orthorhombic Ba3CuSb2AsP (No. 65) was studied in ML-r2SCAN+rVV10, where its cohesive energy equals 3.87 eV atom⁻¹.

triclinic La5In3S (No. 2) was studied in ML-r2SCAN meta-GGA, where its cohesive energy equals 4.28 eV atom⁻¹.

orthorhombic LaMg4Ge2 (No. 65) was studied in ML-r2SCAN meta-GGA, where its cohesive energy equals 3.06 eV atom⁻¹.

Within ML-r2SCAN+rVV10, monoclinic KLaGaS4 (No. 11) is found to have a cohesive energy of 4.44 eV atom⁻¹.

Within ML-r2SCAN meta-GGA, rhombohedral BaV3CoRhSe7 (No. 166) is found to have a cohesive energy of 4.32 eV atom⁻¹.

Within ML-r2SCAN meta-GGA, hexagonal V3Ni7B2 (No. 194) is found to have a cohesive energy of 5.18 eV atom⁻¹.

orthorhombic Mg5Cu7 (No. 71) was studied in ML-r2SCAN meta-GGA, where its cohesive energy equals 3.03 eV atom⁻¹.

Within ML-r2SCAN+rVV10, Sc2PdTiSe6 (P1) is found to have a cohesive energy of 4.79 eV atom⁻¹.

CaNbO2P (Pmc21) was studied in ML-r2SCAN meta-GGA, where its cohesive energy equals 5.96 eV atom⁻¹.

Within ML-r2SCAN meta-GGA, tetragonal HfV6Cr3Re (No. 99) is found to have a cohesive energy of 4.77 eV atom⁻¹.

Within ML-r2SCAN meta-GGA, orthorhombic Mg2MnP (No. 38) is found to have a cohesive energy of 2.95 eV atom⁻¹.

trigonal Co16Ni8Ga3 (No. 164) was studied in ML-r2SCAN meta-GGA, where its cohesive energy equals 4.55 eV atom⁻¹.

LiAl4O5(OH)3 (R3m) was studied in ML-r2SCAN meta-GGA, where its cohesive energy equals 5.45 eV atom⁻¹.

Within ML-r2SCAN meta-GGA, orthorhombic Ta2V3Si3 (No. 72) is found to have a cohesive energy of 6.11 eV atom⁻¹.

Within ML-r2SCAN meta-GGA, monoclinic CrNi2Al2 (No. 10) is found to have a cohesive energy of 4.38 eV atom⁻¹.

rhombohedral Tc2Co2NiZnSn2 (No. 160) was studied in ML-r2SCAN meta-GGA, where its cohesive energy equals 4.26 eV atom⁻¹.

cubic YScInCa (No. 216) was studied in ML-r2SCAN meta-GGA, where its cohesive energy equals 3.50 eV atom⁻¹.

Within ML-r2SCAN meta-GGA, trigonal CsTiTaO5 (No. 164) is found to have a cohesive energy of 6.47 eV atom⁻¹.

Within ML-r2SCAN meta-GGA, monoclinic La2MnPdN4 (No. 11) is found to have a cohesive energy of 5.21 eV atom⁻¹.

tetragonal ScPd2Fe (No. 123) was studied in ML-r2SCAN meta-GGA, where its cohesive energy equals 4.76 eV atom⁻¹.

hexagonal Sc4Ta5Cr6Si5 (No. 194) was studied in ML-r2SCAN meta-GGA, where its cohesive energy equals 5.41 eV atom⁻¹.

triclinic CaVMo2S4 (No. 2) was studied in ML-r2SCAN+rVV10, where its cohesive energy equals 5.17 eV atom⁻¹.

Within ML-r2SCAN meta-GGA, hexagonal YScAu4Al2 (No. 187) is found to have a cohesive energy of 4.47 eV atom⁻¹.

rhombohedral Pd5Hg3Si5S3 (No. 155) was studied in ML-r2SCAN+rVV10, where its cohesive energy equals 3.92 eV atom⁻¹.